Crystal	Functional	Remark	Result
LiI(110) on Si(100), fit 4	ML-r2SCAN+rVV10 with HSE06 band edges	-	valence band offset (LiI relative to Si) -2.01 eV
P42/mnm MnF2(100) on P63/mmc MoTe2(0001)	ML-r2SCAN+rVV10 with HSE06 band edges	-	valence band offset (MnF2 relative to MoTe2) -2.10 eV
MgBr2(0001) on NiWO4(010)	ML-r2SCAN+rVV10 with HSE06 band edges	-	valence band offset (MgBr2 relative to NiWO4) -0.58 eV
K3Bi(10-10) on MgB4(101)	ML-r2SCAN+rVV10 with HSE06 band edges	-	valence band offset (K3Bi relative to MgB4) -0.78 eV
LaOBr(001) on Ba2Bi2O5(10-1)	ML-r2SCAN+rVV10 with HSE06 band edges	-	valence band offset (LaOBr relative to Ba2Bi2O5) -3.06 eV
CaF2(111) on Sr3V2O8(0001), fit 2	ML-r2SCAN+rVV10 with HSE06 band edges	-	valence band offset (CaF2 relative to Sr3V2O8) -3.06 eV
AgInTe2(110) on AlInAs2(001) [zincblende (100)], fit 3	ML-r2SCAN+rVV10 with HSE06 band edges	-	valence band offset (AgInTe2 relative to AlInAs2) 0.01 eV
KTbS2(10-14) on SnS2(0001)	ML-r2SCAN+rVV10 with HSE06 band edges	4f levels left out	valence band offset (KTbS2 relative to SnS2) 1.61 eV